Estimated by a model fitted to DFT

Task: estimate the estimated hybrid DFT (HSE06) result for the (Mg_Sn–N_O) defect complex in rutile SnO2 (space group P42/mnm).
Answer: binding energy of the complex for Fermi energy at the conduction band edge (energy released on pairing) -0.44 eV